Predictions of a model fitted to DFT for known or invented materials:

BaLa₂Te₄ (space group Cmcm), at 300 K
functional: ML-r2SCAN+rVV10
heat capacity weighted anharmonic linewidth percent of frequency: 2.88

Ga₅Sb₃S₃ (space group Pmm2), at 300 K
functional: ML-r2SCAN+rVV10
heat capacity weighted anharmonic linewidth percent of frequency: 1.15

Ge₂MoS₇ (space group C2/m), at 300 K
functional: ML-r2SCAN+rVV10
heat capacity weighted anharmonic linewidth percent of frequency: 1.52

HfNI (space group Pmn2₁), at 300 K
functional: ML-r2SCAN+rVV10
heat capacity weighted anharmonic linewidth percent of frequency: 1.23

Cu₃Zn(OH)₆Br₂ (space group Pca2₁), at 300 K
functional: ML-r2SCAN meta-GGA
heat capacity weighted anharmonic linewidth percent of frequency: 4.27

LaAsN₂ (space group C2/c), at 300 K
functional: ML-r2SCAN meta-GGA
heat capacity weighted anharmonic linewidth percent of frequency: 2.65

TlInPo₂ (space group I4/mcm), at 300 K
functional: ML-r2SCAN+rVV10
heat capacity weighted anharmonic linewidth percent of frequency: 6.14

RaBiAlO₄ (space group P2₁/m), at 300 K
functional: ML-r2SCAN meta-GGA
heat capacity weighted anharmonic linewidth percent of frequency: 5.24

Mg₆HfS₈ (space group Fm-3m), at 300 K
functional: ML-r2SCAN meta-GGA
heat capacity weighted anharmonic linewidth percent of frequency: 2.64

TeCr₂S₈ (space group C2/c), at 300 K
functional: ML-r2SCAN meta-GGA
heat capacity weighted anharmonic linewidth percent of frequency: 1.49

Be4PoSe3 (space group Pmm2), at 300 K
functional: ML-r2SCAN+rVV10
heat capacity weighted anharmonic linewidth percent of frequency: 0.36

RbAsS₆ (space group Cm), at 300 K
functional: ML-r2SCAN meta-GGA
heat capacity weighted anharmonic linewidth percent of frequency: 5.78